# Properties predicted by machine learning for known or invented materials (not simulated directly)

Crystal	Space group	Theory	Result
Cl6 H1 In4	Pmn21, #31	ML-HSE06	predicted band-gap energy 2.5 eV
Rb3I2Cl	P-3m1	ML-r²SCAN+rVV10	effective hole mass 3 m0